Approximate values from a learned model for materials that may not exist

Ti2Sn3 [Cmce] was studied in ML-DFT (r2SCAN), where its bare conduction-electron plasma energy Ep equals 2.2 eV.
Within ML-DFT (r2SCAN), Nb2MnB2 [P4/mbm] is found to have a bare conduction-electron plasma energy Ep of 3.1 eV.